Estimated by a model fitted to DFT

According to ML-estimated HSE06, La on the Hf site next to a Li_i interstitial in ferroelectric orthorhombic HfO2 (remark: shallow levels aren't counted) has a thermodynamic +1/0 level above the valence band of 0.61 eV.